{"compound": "BaAgScSe3", "space_group": "P21/m", "system": "Sc vacancy, in the growth that favours it most", "method": "ML-r2SCAN+rVV10 with HSE06 band edges", "remark": "further charges may be stable", "formation energy with Fermi level in mid gap [eV]": 1.0}
{"compound": "amorphous SiO2/HfO2 interface with 10.9×10¹⁴ cations per cm² (50% In, 50% Nb) added as an oxide layer", "method": "ML-r2SCAN", "remark": "a learned potential made the glass; this method failed a lab check; the HfO2 is largely crystalline", "threshold shift [V]": -0.14}